| Formula | Space group | Theory | Remark | Result |
|---|---|---|---|---|
| CuC6H8O4·2H2O | P-1 | ML-r2SCAN+rVV10 | without LO-TO splitting | top optical phonon 3348 cm⁻¹ |
| Cs3Ba10Cu13S18(110) surface | C2/c | ML-r2SCAN+rVV10 | - | surface energy 0.55 J/m² |
| Al with Ta in solid solution (400 K) | - | ML-r2SCAN | - | free energy of segregation to grain boundaries -0.33 eV |
| K4Ba3In2W2O14 | P-3m1 | ML-r2SCAN | without LO-TO splitting | top optical phonon 842 cm⁻¹ |